Predictions of a model fitted to DFT for real and hypothetical materials:

Sm(TeO3)Cl (Pnma) | ML-r²SCAN | phonon free energy at 600 K -112 meV atom⁻¹
Ge4H10Cl2PoN2 (No. 15) | ML-r2SCAN+rVV10 | transverse elastic wave velocity vt 1.30 km/s
Rb25Al3In2F40 (No. 69) | ML-r²SCAN | infrared intensity IIR of the strongest IR-active phonon 1534 km/mol
Ca2IrO3 (No. 71) | ML-r²SCAN | R at λ = 450 nm 26.1 %
SrHf2O5(TeO3)2 (No. 2) | ML-r2SCAN+rVV10 | volumetric mass density 6.56 g/cm3
YAgMo2O8 (No. 119) | ML-r2SCAN shifted to the HSE06 gap | static refractive index n(0) 2.05
Mg14NiMnO16 (No. 123), T = 300 K | ML-r2SCAN+U | frequency below which phonons contribute 90% of κL 295 cm-1
Eu2Ir3Ga9 (No. 63) | ML-r²SCAN | ε′(633 nm) 11.0